* Al4In3Os4Pd4Zn (Pmmm): ML-r²SCAN Debye temp. 368 K